Learned estimates of DFT results (not simulated directly):

## melt-quenched amorphous B2O3-CaO (molar ratio 70.9:29.1)
ML-r2SCAN+rVV10 results
remark: a learned potential made the glass
material density: 2.30 g cm⁻³

## amorphous Nb42Si34Ti24 oxide
ML-r2SCAN+rVV10 results
remark: a learned potential made the glass
material density: 3.45 g cm⁻³

## amorphous Si79Al21 oxynitride with 54% N
ML-r2SCAN+rVV10 results
remark: a learned potential made the glass
material density: 2.86 g cm⁻³

## melt-quenched amorphous ZnO-In2O3-SnO2 (31.1 mol% SnO2 and 19.8 mol% In2O3, balance ZnO)
ML-r2SCAN+rVV10 results
remark: a learned potential made the glass
material density: 6.41 g cm⁻³

## melt-quenched amorphous Ta2O5-Al2O3-Nb2O5 (molar ratio 41:33:26)
ML-r2SCAN+rVV10 results
remark: a learned potential made the glass
material density: 5.54 g cm⁻³

## melt-quenched amorphous Ga2O3-WO3-MgO (molar ratio 52.7:24.4:22.9)
ML-r2SCAN+rVV10 results
remark: a learned potential made the glass
material density: 5.26 g cm⁻³

## melt-quenched amorphous W0.46Si0.32Ba0.22O1.6N0.43
ML-r2SCAN+rVV10 results
remark: a learned potential made the glass
material density: 5.51 g cm⁻³

## melt-quenched amorphous Ta2O5-ZrO2-Nb2O5 (molar ratio 38.1:56.1:5.8)
ML-r2SCAN+rVV10 results
remark: a learned potential made the glass
material density: 6.69 g cm⁻³

## melt-quenched amorphous Y70Se26Ga4
ML-r2SCAN+rVV10 results
remark: a learned potential made the glass
material density: 4.87 g cm⁻³

## melt-quenched amorphous P2O5-doped Nb2O5 (20 mol% P2O5)
ML-r2SCAN+rVV10 results
remark: a learned potential made the glass
material density: 3.79 g cm⁻³

## melt-quenched amorphous Sb45Se32S23
ML-r2SCAN+rVV10 results
remark: a learned potential made the glass
material density: 4.90 g cm⁻³

## amorphous Ti65Mn35 oxynitride with 42% N
ML-r2SCAN+rVV10 results
remark: a learned potential made the glass
material density: 4.36 g cm⁻³

## a-Co48Zr28Fe20W4
ML-r²SCAN results
remark: a learned potential made the glass
material density: 8.34 g cm⁻³

## melt-quenched amorphous Si0.83Ba0.13Al0.04O0.74N0.74
ML-r2SCAN+rVV10 results
remark: a learned potential made the glass
material density: 3.22 g cm⁻³

## melt-quenched amorphous Te0.87B0.13O0.54N0.93
ML-r2SCAN+rVV10 results
remark: a learned potential made the glass
material density: 4.80 g cm⁻³

## melt-quenched amorphous SiO2-HfO2-Ga2O3 (molar ratio 46.7:42.2:11.1)
ML-r2SCAN+rVV10 results
remark: a learned potential made the glass
material density: 5.34 g cm⁻³